These calculated values have been blurred a little, so none is exact

HfO2 [Pca21], complex of C in place of one O atom and a C atom occupying an O site | approximate HSE06 (remark: the host may rearrange around C_O–C_O(+6); C_O–C_O(+6) may not be converged; C_O–C_O(+4) may not be converged; a level of C_O–C_O may be missing) | location of ε(+6/+4) above the valence band edge: 1.96 eV
β-Ga2O3, nearest-neighbor pair of lithium on the gallium site and beryllium on the gallium site | approximate HSE06 | transition level above valence band (-1/-2): 2.21 eV
rock-salt MgO, single N atom replacing O and N substituting for O side by side | approximate HSE06 | thermodynamic charge transition level (+2/-1) from the valence band: 2.02 eV
wurtzite AlN [P63mc], B on Al's site next to Zr on Al's site | approximate HSE06 | 0/-1 level, VBM-referenced: 5.18 eV